Estimated by a model fitted to DFT

| compound | functional | remark | work of separation W_sep [J m⁻²] |
|---|---|---|---|
| Ru(0001) [P6_3/mmc]/In2Si2O7(010) [C2/m] | estimated r2SCAN+rVV10 | this method failed a lab check: work of separation | 1.87 |
| I4/mmm In(101) on P6/mmm YB2(10-10) | estimated r2SCAN+rVV10 | - | 2.46 |
| Nb3Si(100) [P4_2/n]/HfSi(210) [Pnma] | estimated r2SCAN+rVV10 | - | 3.67 |
| LaSe(100) [Fm-3m]/AuSn(0001) [P6_3/mmc] | estimated r2SCAN+rVV10 | - | 1.65 |
| film of Ru(0001) on TaN-terminated TaN(10−11) (tungsten carbide structure) | estimated r2SCAN+rVV10 | this method has passed no lab check, and failed one on pairs that react | 4.13 |
| YI3(0001) [R-3]/ZrO2(101) [P4_2/nmc] | estimated r2SCAN+rVV10 | - | 0.33 |
| Hf5Si3(10-10) [P6_3/mcm]/Zr5Te4(100) [I4/m] | estimated r2SCAN+rVV10 | - | 1.76 |
| FeCo(110) [Pm-3m]/PtTe(0001) [R-3m] | estimated r2SCAN+rVV10 | - | 1.95 |
| Ba2PbO4(001) [I4/mmm]/BeO(10-10) [P6_3mc] | estimated r2SCAN+rVV10 | - | 1.41 |
| TiGa3(112) [I4/mmm]/Nb2Se3(10-1) [P2_1/m] | estimated r2SCAN+rVV10 | - | 0.89 |
| W(110) [Im-3m]/La2GeI2(0001) [R-3m] | estimated r2SCAN+rVV10 | this method failed a lab check: work of separation | 0.45 |
| In(110) [I4/mmm]/Al(110) [Fm-3m] | estimated r2SCAN+rVV10 | - | 1.21 |
| Fm-3m CeO2(110) on P21/c LaTaO4(100) | estimated r2SCAN+rVV10 | - | 2.32 |
| film of Na(110) on MoN(10−11) (δ-MoN type) | estimated r2SCAN+rVV10 | this method has passed no lab check, and failed one on pairs that react | 1.43 |
| P-4m2 AlInP2(100) [zincblende (110)] on Fm-3m GeTe(100) | estimated r2SCAN+rVV10 | - | 0.66 |
| film of Ce(001) on ZnTiO3(0001) (ilmenite type) | estimated r2SCAN+rVV10 | this method failed a lab check: a work of adhesion's change between two substrates | 2.39 |